Task: estimate the ML-r²SCAN+rVV10 shifted to the HSE06 gap result for orthorhombic AgNbS<sub>4</sub>Tl<sub>2</sub> (space group Fddd).
Answer: η<sub>max</sub> of an ideal 0.5 μm thick solar cell (direct transitions only) 4.9 %

Q: What does ML-r²SCAN+rVV10 shifted to the HSE06 gap give for ReSe2BrF (space group C2/m)?
A: The η<sub>max</sub> of an ideal 0.5 μm thick solar cell (direct transitions only) is 19.8 %.

Task: estimate the ML-r²SCAN shifted to the HSE06 gap result for monoclinic Ba<sub>7</sub>F<sub>8</sub>Rh<sub>2</sub>Se<sub>6</sub> (space group C2/m).
Answer: η<sub>max</sub> of an ideal 0.5 μm thick solar cell (direct transitions only) 18.2 %

Q: What does ML-r²SCAN+rVV10 shifted to the HSE06 gap give for triclinic Cs<sub>2</sub>Sb<sub>7</sub>Tl (space group P-1)?
A: The η<sub>max</sub> of an ideal 0.5 μm thick solar cell (direct transitions only) is 26.1 %.

Task: estimate the ML-r²SCAN+U shifted to the HSE06 gap result for trigonal AlCrF<sub>6</sub>Ga (space group P312).
Answer: η<sub>max</sub> of an ideal 0.5 μm thick solar cell (direct transitions only) 0.0 %

Q: What does ML-r²SCAN shifted to the HSE06 gap + SOC give for Ruddlesden–Popper Br<sub>7</sub>Cs<sub>3</sub>Pb<sub>2</sub>?
A: The η<sub>max</sub> of an ideal 0.5 μm thick solar cell (direct transitions only) is 25.5 %.

Q: What does ML-r²SCAN+rVV10 shifted to the HSE06 gap give for Cs2SnCl6 (space group P21/c)?
A: The η<sub>max</sub> of an ideal 0.5 μm thick solar cell (direct transitions only) is 0.0 %.

Q: What does ML-r²SCAN+rVV10 shifted to the HSE06 gap give for rhombohedral GdI<sub>6</sub>Lu (space group R3)?
A: The η<sub>max</sub> of an ideal 0.5 μm thick solar cell (direct transitions only) is 0.6 %.

Q: What does ML-r²SCAN+rVV10 shifted to the HSE06 gap give for orthorhombic Br<sub>4</sub>NaTl (space group Cmcm)?
A: The η<sub>max</sub> of an ideal 0.5 μm thick solar cell (direct transitions only) is 9.2 %.

Q: What does ML-r²SCAN shifted to the HSE06 gap + SOC give for monoclinic Bi<sub>4</sub>S<sub>3</sub>Te<sub>3</sub> (space group Cm)?
A: The η<sub>max</sub> of an ideal 0.5 μm thick solar cell (direct transitions only) is 11.8 %.

Q: What does ML-r²SCAN shifted to the HSE06 gap give for tetragonal CdH<sub>5</sub>Rb<sub>3</sub> (space group I4/mcm)?
A: The η<sub>max</sub> of an ideal 0.5 μm thick solar cell (direct transitions only) is 0.0 %.

Task: estimate the ML-r²SCAN+U shifted to the HSE06 gap result for Al2CrGa3Ni3O12 (space group P4122).
Answer: η<sub>max</sub> of an ideal 0.5 μm thick solar cell (direct transitions only) 0.0 %

Task: estimate the ML-r²SCAN shifted to the HSE06 gap result for rhombohedral La<sub>2</sub>O<sub>6</sub>SnSr (space group R-3).
Answer: η<sub>max</sub> of an ideal 0.5 μm thick solar cell (direct transitions only) 0.0 %

Q: What does ML-r²SCAN+rVV10 shifted to the HSE06 gap give for triclinic Cl<sub>2</sub>H<sub>15</sub>O<sub>2</sub>P<sub>3</sub>Pb<sub>18</sub> (space group P-1)?
A: The η<sub>max</sub> of an ideal 0.5 μm thick solar cell (direct transitions only) is 20.7 %.

Task: estimate the ML-r²SCAN shifted to the HSE06 gap + SOC result for rhombohedral At<sub>2</sub>GeLa<sub>2</sub> (space group R-3m).
Answer: η<sub>max</sub> of an ideal 0.5 μm thick solar cell (direct transitions only) 13.1 %

Task: estimate the ML-r²SCAN+rVV10 shifted to the HSE06 gap result for orthorhombic tantalum oxide trifluoride (TaOF<sub>3</sub>) (space group Aem2).
Answer: η<sub>max</sub> of an ideal 0.5 μm thick solar cell (direct transitions only) 0.0 %

Q: What does ML-r²SCAN+rVV10 shifted to the HSE06 gap give for monoclinic C<sub>10</sub>H<sub>6</sub>Br<sub>4</sub>Cl<sub>2</sub>NaN<sub>2</sub> (space group C2/c)?
A: The η<sub>max</sub> of an ideal 0.5 μm thick solar cell (direct transitions only) is 10.4 %.

Task: estimate the ML-r²SCAN+U shifted to the HSE06 gap result for RbNi2H3Mo2O10 (space group C2/m).
Answer: η<sub>max</sub> of an ideal 0.5 μm thick solar cell (direct transitions only) 0.0 %

Task: estimate the ML-r²SCAN+rVV10 shifted to the HSE06 gap result for orthorhombic K<sub>2</sub>P<sub>2</sub>S<sub>6</sub> (space group Fdd2).
Answer: η<sub>max</sub> of an ideal 0.5 μm thick solar cell (direct transitions only) 1.2 %

Q: What does ML-r²SCAN+rVV10 shifted to the HSE06 gap give for monoclinic C<sub>14</sub>H<sub>10</sub>F<sub>2</sub>N<sub>2</sub> (space group P2<sub>1</sub>/c)?
A: The η<sub>max</sub> of an ideal 0.5 μm thick solar cell (direct transitions only) is 2.2 %.

Q: What does ML-r²SCAN+rVV10 shifted to the HSE06 gap give for rhombohedral CsLuTe<sub>3</sub>Zn (space group R-3m)?
A: The η<sub>max</sub> of an ideal 0.5 μm thick solar cell (direct transitions only) is 12.7 %.

Task: estimate the ML-r²SCAN+rVV10 shifted to the HSE06 gap result for triclinic C<sub>7</sub>H<sub>7</sub>NO<sub>3</sub>S (space group P-1).
Answer: η<sub>max</sub> of an ideal 0.5 μm thick solar cell (direct transitions only) 0.6 %

Q: What does ML-r²SCAN+rVV10 shifted to the HSE06 gap give for monoclinic F<sub>6</sub>Hg<sub>3</sub>PuS<sub>2</sub> (space group C2/m)?
A: The η<sub>max</sub> of an ideal 0.5 μm thick solar cell (direct transitions only) is 1.3 %.

Task: estimate the ML-r²SCAN shifted to the HSE06 gap result for Zn2TiO3Cl2 (space group P-1).
Answer: η<sub>max</sub> of an ideal 0.5 μm thick solar cell (direct transitions only) 0.1 %

Q: What does ML-r²SCAN shifted to the HSE06 gap give for triclinic O<sub>23</sub>Ra<sub>11</sub>W<sub>4</sub> (space group P1)?
A: The η<sub>max</sub> of an ideal 0.5 μm thick solar cell (direct transitions only) is 0.1 %.

Q: What does ML-r²SCAN+U+rVV10 shifted to the HSE06 gap give for KMo3Br3Cl4 (space group P-3)?
A: The η<sub>max</sub> of an ideal 0.5 μm thick solar cell (direct transitions only) is 1.0 %.

Q: What does ML-r²SCAN shifted to the HSE06 gap give for AgVO4 (space group C2/c)?
A: The η<sub>max</sub> of an ideal 0.5 μm thick solar cell (direct transitions only) is 14.5 %.

Task: estimate the ML-r²SCAN shifted to the HSE06 gap result for monoclinic Hf<sub>2</sub>O<sub>9</sub>V<sub>2</sub> (space group C2/m).
Answer: η<sub>max</sub> of an ideal 0.5 μm thick solar cell (direct transitions only) 0.1 %

Q: What does ML-r²SCAN shifted to the HSE06 gap give for orthorhombic dirubidium chromate (Rb<sub>2</sub>CrO<sub>4</sub>) (space group Pnma)?
A: The η<sub>max</sub> of an ideal 0.5 μm thick solar cell (direct transitions only) is 0.0 %.

Q: What does ML-r²SCAN shifted to the HSE06 gap + SOC give for triclinic C<sub>8</sub>H<sub>26</sub>Br<sub>6</sub>O<sub>4</sub>S<sub>4</sub>Ir (space group P-1)?
A: The η<sub>max</sub> of an ideal 0.5 μm thick solar cell (direct transitions only) is 16.9 %.

Task: estimate the ML-r²SCAN shifted to the HSE06 gap result for Rb3Sr4Sn4ClO12 (space group Pm).
Answer: η<sub>max</sub> of an ideal 0.5 μm thick solar cell (direct transitions only) 5.5 %

Task: estimate the ML-r²SCAN+rVV10 shifted to the HSE06 gap result for orthorhombic BiCdCsTe<sub>3</sub> (space group Cmcm).
Answer: η<sub>max</sub> of an ideal 0.5 μm thick solar cell (direct transitions only) 25.8 %